Values estimated by a neural network for possibly hypothetical materials (not simulated directly)

Crystal  Space group  Functional  Result
ThRhSi$_3$  I4mm  ML-r²SCAN  plasma energy ħω_p 3.85 eV
Y$_4$NiAu$_3$  I4/m  ML-r²SCAN  plasma energy ħω_p 3.56 eV
Sr$_4$Ca$_3$MgPt$_4$  P6$_3$mc  ML-r²SCAN  plasma energy ħω_p 2.21 eV
Ba$_8$Ir$_3$PdTe$_4$  R$\bar{3}$m  ML-r2SCAN+rVV10  plasma energy ħω_p 1.81 eV
Nb7Al7Fe8Co7Ru3  C2/m  ML-r²SCAN  plasma energy ħω_p 1.87 eV
Ag$_3$Pt  R3  ML-r²SCAN  r2SCAN plasma frequency 5.81 eV
Ni3Ge  Cmcm  ML-r²SCAN  plasma energy ħω_p 4.47 eV
Y15Sn4Bi3Pb2  Fmmm  ML-r²SCAN  plasma energy ħω_p 1.60 eV
ordered TiTe$_{0.5}$Se$_{1.5}$  C2/m  ML-r2SCAN, from the Fermi surface  average plasma frequency 1.58 eV
Eu$_2$Cr$_2$O$_7$  C2/m  ML-r2SCAN+U  plasma energy ħω_p 0.33 eV
Pd$_2$Ag$_5$Pt$_4$  P2/m  ML-r²SCAN  plasma energy ħω_p 4.60 eV
Sr$_2$B  P2/m  ML-r2SCAN+rVV10  plasma energy ħω_p 2.81 eV
La$_3$V$_2$Fe$_3$Pd$_2$Rh$_{18}$  P4/mmm  ML-r²SCAN  plasma energy ħω_p 3.51 eV
Ca$_3$Ni$_2$Re$_3$  Cmcm  ML-r²SCAN  plasma energy ħω_p 2.67 eV
WAuGe  C2/m  ML-r²SCAN  plasma energy ħω_p 3.81 eV
B2SnAl  Fm-3m  ML-r²SCAN  plasma energy ħω_p 8.47 eV